Surrogate-model predictions

With ML-estimated HSE06, we obtain for Fe on Hf's site next to interstitial Cu in monoclinic HfO2 a defect-pair binding energy for Fe_Hf(+1) + Cu_i(+2) → Fe_Hf–Cu_i(+3) of 0.29 eV. Calculations on a Li_i interstitial beside interstitial H in 3C-SiC (F-43m) with ML-HSE06 yield a Fermi-level-dependent binding energy at the valence band's top of -0.11 eV. Calculations on magnesium substituting for silicon beside an As_Si substitution in diamond cubic Si (Fd-3m) with estimated HSE06 yield a complex binding energy for total charge +1 of 0.93 eV. With ML-HSE06, we obtain for the Sr_Ga-H_i pair in wurtzite GaN (P63mc) a stabilization energy of the pair in Sr_Ga(0) + H_i(+1) → Sr_Ga–H_i(+1) of 1.04 eV. With estimated HSE06, we obtain for P on the O sublattice in the first coordination shell of the Fe-on-Al substitution in α-Al2O3 a binding energy for E_F pinned at the conduction band's bottom of -0.23 eV. With estimated HSE06, we obtain for P on Hf's site next to Ta on Hf's site in HfZrO4 (Pc) (an ordered alloy) a binding energy (Fermi level at the conduction band's bottom) of -0.69 eV. With estimated HSE06, we obtain for the Ta_B substitutional defect and W substituting for B side by side in cubic BN an energy gain upon Ta_B(+2) + W_B(+3) → Ta_B–W_B(+5) of -2.86 eV. With ML-HSE06, we obtain for substitutional S on the O site and one Be atom in place of a host Zn atom side by side in crystalline InGaZnO4, with Ga and Zn ordered in rows a binding energy evaluated at mid-gap of 0.32 eV. With ML-estimated HSE06, we obtain for the Ca_Al-Nb_La pair in rhombohedral LaAlO3 (R-3c) a binding energy (positive if they attract) (Ca_Al(0) + Nb_La(+2) → Ca_Al–Nb_La(+2)) of 0.63 eV. With ML-predicted HSE06, we obtain for the first-neighbour pair formed by substitutional S on the O site and Be on the Si sublattice in α-quartz SiO2 a complex binding energy for total charge +1 of 5.01 eV. Calculations on the Ba_Ga-Si_Ga complex in β-Ga2O3 (C2/m) with estimated HSE06 yield a fixed-charge binding energy (q = +2) of 0.17 eV. Calculations on a nearest-neighbor pair of an Al_i interstitial and Sr replacing an Al atom in wurtzite AlN with surrogate HSE06 yield a binding energy (positive if they attract) (Sr_Al(-1) + Al_i(-1) → Sr_Al–Al_i(-2)) of 0.38 eV. With ML-estimated HSE06, we obtain for Ga occupying one Ca site in the first coordination shell of C substituting for Ca in fluorite CaF2 an energy lowering upon pairing, C_Ca(-4) + Ga_Ca(-1) → C_Ca–Ga_Ca(-5) of 1.09 eV. Calculations on Al on Y's site next to Te on O's site in bixbyite Y2O3 with ML-estimated HSE06 yield an energy lowering upon pairing, Al_Y(0) + Te_O(0) → Al_Y–Te_O(0) of 1.46 eV. Calculations on a Cl_As substitution paired with a Ge_Ga substitution in zinc-blende GaAs with surrogate HSE06 yield a charge-neutral pair binding energy of 0.56 eV.